Estimates, from a fitted model

Table. ML-estimated C_44 [GPa].
Pt0.98Rh0.02Bi2 | 27.6
Lu0.4Sc0.6B2 | 191
CdBiAg2 | 21.9
Cs2NaAuCl6 | 7.9
NdO6 (Pm-3m, No. 221) | 13.8
NaCr5O8 | 66
Ba3Ru2O7 | 47.5
Nb0.1Ir0.9 (Fm-3m) | 252
TmFe2B2C (I4/mmm) | 71
YAl4 | 33.6
NdS3 | 29.6
Na0.9Eu2.1Hg2 | 18.2
Ba2Sn (Fm-3m) | 10.8
Pt0.92W0.08 | 89
Ti0.44V0.56 | 39.8
Fe0.24Ni0.76 | 126